Estimates, from a fitted model

For each compound: ML-estimated band-gap energy [electron volts]; ML-estimated formation enthalpy [eV/atom]; ML-estimated shear modulus [GPa]
Sr2PN3 | 3.4 -1.22 53
Ba2As1.7Sb0.3Se5 | 1.4 -1.14 16
Cu0.01Mg0.99O1.01 | 5.6 -3.09 130
Cs0.92FRb0.08 | 9.6 -2.87 10
Ba3O4 | 3.1 -2.59 27
Sr4Ga5CuSe12 | 2.0 -1.31 22
KNb2.88Ta0.12Te2O12 | 3.5 -2.25 36
YAlSO2 | 4.6 -3.26 80
Cs4Si3B6O17 | 7.2 -2.79 35
BeFS3 | 3.0 -1.06 10
La3Tl2I11 | 3.4 -1.46 7.3
Na0.5GePb1.75S3.44O0.56 | 2.2 -0.72 17
MgMnAg6Te5 | 0.9 -0.32 14
CaTi2NiO6 | 2.4 -2.95 90
GeN1.6O0.4 | 3.6 -0.34 72
Rb3Pr2Br9 | 4.7 -2.19 7.7